Compound & Space group & Method & Spacing of the two lowest CBs [eV] \\
\hline
LaP7 (lanthanum phosphide) & P21/c & ML-r2SCAN & 0.06 \\
K3NdSb2Se8 & C2/c & ML-r2SCAN+rVV10 & 0.09 \\
tetragonal inverse spinel magnesium orthostannate & - & ML-r2SCAN & 1.72 \\
B7AlP8 & I-4 & ML-r2SCAN & 0.12 \\
Ba4 F6 O1 & P212121 & ML-r2SCAN & 0.56 \\
Ge3 Rh2 Se3 & R-3 & ML-r2SCAN+rVV10 & 0.00 \\
TlBaBr3 & Cmcm & ML-r2SCAN+rVV10 & 0.34 \\
Li2V2CoSi2Os & F-43m & ML-r2SCAN & 0.39 \\